Machine-learning estimates, not calculations

When orthorhombic Bi2GeO5(110) on top of rhombohedral GaBO3(10-11) is calculated with estimated r2SCAN+rVV10, the interfacial work of separation is 0.79 J/m2.

When Os(0001) on Sn-ended Zr2SnC(0001) (211 MAX structure) is calculated with estimated r2SCAN+rVV10 (remark: this method has passed no lab check, and failed one on pairs that react), the interfacial work of separation is 3.82 J/m2.